Estimates, from a fitted model

# ML-estimated average atomic volume [Å³ per atom]; ML-estimated coefficient of thermal conductivity [W/mK]
ZnYTe2O6F 14.61 1.2
MnCoAsHO5 11.46 2.4
Ti2Cr2OsF14 13.44 1.8
P21/c Ba4As2O9 16.94 2.0
NaLi2H4Se2NO8 11.56 1.0
Sm3DyBi5 29.7 10
Cu2H17C6S2N3O5 9.58 1.6
P6_3/mcm Ce3SiAl5 22.2 4.9
CoH4RuPO4 10.02 2.6
Pm-3m Li9Se3N 14.49 2.4
Cs2TiCu2Te4 32.0 0.8
BiMnO5V0.37Nb0.63 13.55 1.2
SmAgW2O8 13.34 1.7
Sm4Br3O2 24.0 1.4
Cs2SCl6 29.6 0.67
Fe5Si3S12 18.77 2.4
KCu(SO4)F 13.44 2.0
Ba3ErBi2O9 16.02 1.7
CsGdK2O8V2 17.51 1.7
SiVIr 13.67 9
Na2Al5H5O11 9.05 3.8
V2H5Ag3N2O2F5 11.38 1.0
BaF12H12K2O6Zr2 11.39 1.0
YbSmSn 29.4 1.4
LaKMgSeO6 12.83 2.5
CsTa2PS10 25.4 1.1
P6_3/mmc Eu2Ir17 15.61 33
RbICl4 32.2 0.52
Cs2SnBr0.7Cl5.3 31.4 0.63
PrSmTi3S3O18 12.89 1.9